Neither calculated nor measured, every value below is a machine-learned model's estimate of what the named method would find. Some random noise has been added.

Property: interface segregation energy (lowest-energy interface site minus semiconductor bulk site); system: N on the Si sublattice at the interface of CaGe (CrB type) on Si(001) (remark: an idealized interface); estimated r2SCAN value: -1.70 eV.
Estimated r2SCAN | the Cr3Ga (relaxed from COD 1524415)/Si(001) interface with substitutional Bi (remark: an idealized interface) | segregation energy (best interface site versus semiconductor bulk, negative values favour pile-up) | about -1.3 eV
The estimated r2SCAN prediction for the interface segregation energy of one Fe atom in an interstitial position at the interface between Yb (fcc) and SiGe(110) (remark: an idealized interface) is -1.3 eV.
For the Li_i defect at the interface between Mo3Si and Si(111) (remark: an idealized interface), the dopant segregation energy (positive if the dopant prefers the semiconductor interior to every interface site) at the estimated r2SCAN level of theory is -0.51 eV.
